Sr14TiSiN12 [P-6m2] / ML-r2SCAN / electronic polarisability: 72 Å³ per formula unit
Rb2PbBr2Cl2 [I4/mmm] / ML-r2SCAN+rVV10 shifted to the HSE06 gap / onset of direct absorption at 10 per μm: 4.02 eV
Ni3Pd4Se2 [P6/mmm] / ML-r2SCAN / highest plasma frequency: 3.35 eV
K3Sc3SnS8 [R-3m] / ML-r2SCAN / vibrational free energy (298 K): -9 meV/atom
Ga4SnO8 [C2/m] / ML-r2SCANh / predicted least direct gap: 3.97 eV
MgCo4SiTeAs [C2/m] / ML-r2SCAN+rVV10 / vibrational free energy (600 K): -119 meV/atom
ScAuSi [P6_3/mmc] / ML-r2SCAN / permittivity at 633 nm (ε1): 1.1
CoIr5Pt4 [P6/mmm] / ML-r2SCAN / reflectance (650 nm): 77.2 %